Predictions of a model fitted to DFT

Y2HfAlInIr (space group C2); ML-DFT-r2SCAN (remark: without LO-TO splitting); highest Γ-point phonon frequency: 286 1/cm
La3Ni2Pd3 (space group Cmcm), (023) surface; an ML model of the study of adsorption in HSE06+D4 (starting from r2SCAN's structures); CH3 adsorption energy (HSE06+D4): 0.14 eV
Zr3Co6Si2 (space group Im-3m), (100) surface plane; ML-DFT-r2SCAN; surface formation energy: 2.41 J/m^2
PbHfO3/BaSnO3 on BaHf0.5Sn0.5O3(001); an ML model of a dielectric-dependent hybrid + SOC (remark: this method failed a lab check); conduction band discontinuity ΔEc (positive if higher in BaSnO3): -1.70 eV
bilayer CoPSe3; ML-r2SCAN+rVV10 (remark: this method failed a lab check); work of separation: 0.296 J/m^2
Bi2MgS4 (space group C2/m), at 300 K; ML-DFT-r2SCAN; phonon thermal conductivity of the isotopically pure crystal: 1.94 W/(m K)
SrZrO3/NaNbO3 heterostructure, pseudomorphic on BaSnO3(001); an ML model of a dielectric-dependent hybrid + SOC (remark: this method failed a lab check); valence band discontinuity ΔEv (positive if higher in SrZrO3): -0.73 eV
Al7Si2P7 (space group R3m); ML-r2SCAN+rVV10; hole eff. mass: 0.65 m₀
K3BP2 (space group P4/mbm); ML-HSEsol; total (electronic + ionic) dielectric constant: 8.0
Ge/Si1−xGex (x = 0.125) heterostructure, pseudomorphic on Si(001); ML-HSE06 + SOC (remark: this method failed a lab check); conduction band discontinuity ΔEc (positive if higher in Si0.875Ge0.125): -0.36 eV
amorphous Sb–Se–S (10 at.% Sb, 57 at.% Se and 33 at.% S); an ML model of a learned potential; density ρ: 3.72 g/cm3
CaGePd4Br12 (space group Pmmn); ML-r2SCAN+rVV10; average electron effective mass: 1.23 m₀
Li2SrSiTe2Se2 (space group Fmm2), (100) surface plane; ML-DFT-r2SCAN; surface formation energy: 0.34 J/m^2
Li2Ta2MnO8 (space group R3c); ML-r2SCAN+rVV10; K0: 160 GPa
Mn2FeCuIr9 (space group C2/m); ML-DFT-r2SCAN; predicted VBM–CBM gap: 0.00 eV
ZnAl2Po4 (space group I-4); ML-r2SCAN+rVV10; hole eff. mass: 0.45 m₀